ML estimates (not calculations)

Compound; Symmetry; Method; Result
tetragonal Ba4SbPO; I4mm, tetragonal; ML-r2SCAN+rVV10; mh (∥ ab) 0.3 mₑ
tetragonal La4SnTe3; I4/mmm, tetragonal; ML-r2SCAN+rVV10; interband imaginary permittivity ε″ at 3 eV 6.2
rhombohedral Ti2W3Co; R-3m, rhombohedral; ML-r²SCAN; interband imaginary permittivity ε″ at 1 eV 49
Rb3TiGe4; Pnma; ML-r2SCAN+rVV10 shifted to the HSE06 gap; refractive index n in the crystallographic c direction at λ = 589 nm 3.6